README: all listed values are machine-learned estimates of what the stated method would give and should not be cited as calculations or measurements. Some random noise has been added.

Applied to Bi(0001) deposited over F at a coverage of 2.25 ML on ZrSiO4(101) (zircon structure) (remark: this method failed a lab check: a work of adhesion's change between two substrates), surrogate r2SCAN+rVV10 gives the relaxed separation work as 1.4 J/m².
The work of separation for Os(0001) bonded to anti-CdI2-type Ta2C(01-12) with 3/4 ML of Cl in between (remark: this method has passed no lab check, and failed one on pairs that react), according to surrogate r2SCAN+rVV10, is 0.5 J/m².
The work of separation (relaxed, with the impurity staying on whichever surface gives the lower energy) for Ni(001) in contact with corundum-type Al2O3(11-20) across an interface containing Al at 0.75 monolayer coverage (remark: this method failed a lab check: a work of adhesion's change between two substrates), according to surrogate r2SCAN+rVV10, is 2.3 J/m2.
Result for the Tl(0001)/C40-type TaSi2(10-11) stack with B at a coverage of 0.86 ML between the layers (remark: not checked against measurements), surrogate r2SCAN level, work of separation after relaxation: 1.0 J/m².
With exchange and correlation described by surrogate r2SCAN+rVV10, the relaxed work of separation (cost per unit area of detaching the film, with the impurity on the more favourable face) for the Ag(111)/Si-ended V3Si(111) (A15 structure) interface with F at a coverage of 0.38 ML (remark: this method has passed no lab check, and failed one on pairs that react) is 0.9 J/m2.
For Sb(0001) on Ta-ended Ta2N(0001) (ε-Fe2N structure) with an amount of Mn equivalent to 1.00 ML trapped beneath the film (remark: this method has passed no lab check, and failed one on pairs that react), the relaxed work of separation (impurity left on the energetically preferred surface) expected from surrogate r2SCAN+rVV10 is 3.2 J/m2.
Surrogate r2SCAN puts the relaxed separation energy per unit area for MnP-type PdSi(011) covered first with B at a dose of 3.2e14 cm^-2 and then with Re(0001) (remark: not checked against measurements) at 3.0 J/m².
For Ag(001) on Mo2C(111) (ζ-Fe2N structure) with 4.1 atoms/nm² of B trapped beneath the film (remark: this method has passed no lab check, and failed one on pairs that react), we find the surrogate r2SCAN+rVV10 relaxed film-substrate work of separation to be 2.17 J/m2.
Within the surrogate r2SCAN+rVV10 approximation, the relaxed work of separation (impurity left on the energetically preferred surface) for the Pd(111)/polar orthorhombic hafnia-type ZrO2(110) stack with an amount of Mn equivalent to 0.45 ML between the layers (remark: this method failed a lab check: a work of adhesion's change between two substrates) takes the value about 2.6 J/m².
Density functional theory with surrogate r2SCAN puts the relaxed separation work (lower of the values for leaving the impurity on the film or on the substrate) for Ag(111) in contact with rock salt-type TiN(110) across an interface containing Cl at an areal density of 11.2 nm^-2 (remark: not checked against measurements) at 1.2 J/m².
For the TiN(001)/CrB-type NbB(010) boundary decorated with 7.2 atoms/nm² of O (remark: this method has passed no lab check, and failed one on pairs that react), the surrogate r2SCAN+rVV10 relaxed adhesion energy (work per area to split the interface, minimized over which surface keeps the impurity) is 1.91 J/m2.
Method: surrogate r2SCAN+rVV10; property: relaxed interfacial work of separation; structure: Cu(111)/pseudobrookite-type Ta3N5(011) with 9.8 N atoms per square nanometre between film and substrate (remark: this method failed its lab check); value: 0.58 J/m².
Result for the Rh(111)-on-Li2O(111) (antifluorite structure) interface carrying F at 12.3 atoms per nm² (remark: not checked against measurements), surrogate r2SCAN level, film-substrate work of separation (including relaxation, with the impurity remaining on the surface where it is more stable): 0.4 J/m².
What does surrogate r2SCAN+rVV10 give for the work of adhesion (energy per area to part the interface into relaxed surfaces, leaving the impurity where the energy is lower) of Ru(0001) deposited over Ti at an areal density of 7.5 nm^-2 on C-ended W2C(110) (ζ-Fe2N structure) (remark: this method has passed no lab check, and failed one on pairs that react)? 4.6 J/m2.
